{"compound": "Au4Pd3Rh", "space_group": "R-3m", "method": "ML-r²SCAN", "resistivity times mean free path along best axis [×10⁻¹⁶ Ω m²]": 9.2}
{"compound": "Ba3Mg7Ag4", "space_group": "C2/m", "method": "ML-r²SCAN", "resistivity times mean free path along best axis [×10⁻¹⁶ Ω m²]": 15.6}
{"compound": "Co5ZnAl6", "space_group": "P1", "method": "ML-r²SCAN", "resistivity times mean free path along best axis [×10⁻¹⁶ Ω m²]": 21.4}
{"compound": "Y3Au2In", "space_group": "P4/mmm", "method": "ML-r²SCAN", "resistivity times mean free path along best axis [×10⁻¹⁶ Ω m²]": 14.7}
{"compound": "Ti6AlPd5Rh", "space_group": "P4mm", "method": "ML-r²SCAN", "resistivity times mean free path along best axis [×10⁻¹⁶ Ω m²]": 11.8}
{"compound": "HfNb3V8", "space_group": "P3m1", "method": "ML-r²SCAN", "resistivity times mean free path along best axis [×10⁻¹⁶ Ω m²]": 13.9}
{"compound": "Hf2Mg3Mn18Zn", "space_group": "I4/mmm", "method": "ML-r²SCAN", "resistivity times mean free path along best axis [×10⁻¹⁶ Ω m²]": 24.0}
{"compound": "La2Si3Au2", "space_group": "C2/m", "method": "ML-r²SCAN", "resistivity times mean free path along best axis [×10⁻¹⁶ Ω m²]": 26.3}
{"compound": "TaPtCu2", "space_group": "C2/m", "method": "ML-r²SCAN", "resistivity times mean free path along best axis [×10⁻¹⁶ Ω m²]": 10.9}
{"compound": "SrPt2PdAl", "space_group": "I-4m2", "method": "ML-r²SCAN", "resistivity times mean free path along best axis [×10⁻¹⁶ Ω m²]": 15.6}
{"compound": "La5Si2N2", "space_group": "Pbam", "method": "ML-r²SCAN", "resistivity times mean free path along best axis [×10⁻¹⁶ Ω m²]": 43.4}
{"compound": "CaTaIr", "space_group": "P4/nmm", "method": "ML-r²SCAN", "resistivity times mean free path along best axis [×10⁻¹⁶ Ω m²]": 11.9}
{"compound": "Ca9In9Co4Pd3Pt6", "space_group": "P4mm", "method": "ML-r²SCAN", "resistivity times mean free path along best axis [×10⁻¹⁶ Ω m²]": 20.4}
{"compound": "La6Ca5Ga", "space_group": "Immm", "method": "ML-r²SCAN", "resistivity times mean free path along best axis [×10⁻¹⁶ Ω m²]": 30.2}
{"compound": "Ca3Au4Al", "space_group": "P4/mmm", "method": "ML-r²SCAN", "resistivity times mean free path along best axis [×10⁻¹⁶ Ω m²]": 11.7}
{"compound": "MgGd3Ge3", "space_group": "R-3", "method": "ML-r²SCAN", "resistivity times mean free path along best axis [×10⁻¹⁶ Ω m²]": 35.6}
{"compound": "LaAu4Ga3", "space_group": "R-3m", "method": "ML-r²SCAN", "resistivity times mean free path along best axis [×10⁻¹⁶ Ω m²]": 11.6}
{"compound": "La3Ni4Ge2", "space_group": "C2/m", "method": "ML-r²SCAN", "resistivity times mean free path along best axis [×10⁻¹⁶ Ω m²]": 15.7}
{"compound": "Y2RuAg", "space_group": "P4/mmm", "method": "ML-r²SCAN", "resistivity times mean free path along best axis [×10⁻¹⁶ Ω m²]": 11.6}
{"compound": "Cu4SrCo5", "space_group": "P4_2/mmc", "method": "ML-r²SCAN", "resistivity times mean free path along best axis [×10⁻¹⁶ Ω m²]": 12.1}
{"compound": "Mg14AlBi", "space_group": "P-6m2", "method": "ML-r²SCAN", "resistivity times mean free path along best axis [×10⁻¹⁶ Ω m²]": 14.7}
{"compound": "Ni3Cu3Al2", "space_group": "Pmmm", "method": "ML-r²SCAN", "resistivity times mean free path along best axis [×10⁻¹⁶ Ω m²]": 10.3}
{"compound": "HfPTe", "space_group": "P4/nmm", "method": "ML-r2SCAN+rVV10", "resistivity times mean free path along best axis [×10⁻¹⁶ Ω m²]": 13.9}
{"compound": "Cr3Ni5Ir2RuW", "space_group": "Imm2", "method": "ML-r²SCAN", "resistivity times mean free path along best axis [×10⁻¹⁶ Ω m²]": 11.4}
{"compound": "ZrCuGaMg", "space_group": "Pmmm", "method": "ML-r²SCAN", "resistivity times mean free path along best axis [×10⁻¹⁶ Ω m²]": 12.0}
{"compound": "U2Nb4Cl3", "space_group": "Fmmm", "method": "ML-r²SCAN", "resistivity times mean free path along best axis [×10⁻¹⁶ Ω m²]": 17.8}
{"compound": "YbO6", "space_group": "P6_3/mmc", "method": "ML-r²SCAN", "resistivity times mean free path along best axis [×10⁻¹⁶ Ω m²]": 38.0}
{"compound": "Ba15Mg3Zn8Cu9Ag3", "space_group": "Amm2", "method": "ML-r²SCAN", "resistivity times mean free path along best axis [×10⁻¹⁶ Ω m²]": 27.7}
{"compound": "Mn4Ge3", "space_group": "Pm", "method": "ML-r²SCAN", "resistivity times mean free path along best axis [×10⁻¹⁶ Ω m²]": 18.2}
{"compound": "Sc2Mg2Sb", "space_group": "P4/mbm", "method": "ML-r²SCAN", "resistivity times mean free path along best axis [×10⁻¹⁶ Ω m²]": 18.0}
{"compound": "ScMn6NiGe12", "space_group": "P4/nmm", "method": "ML-r²SCAN", "resistivity times mean free path along best axis [×10⁻¹⁶ Ω m²]": 22.9}
{"compound": "Y10NiAl3", "space_group": "P63/mmc", "method": "ML-r²SCAN", "resistivity times mean free path along best axis [×10⁻¹⁶ Ω m²]": 32.7}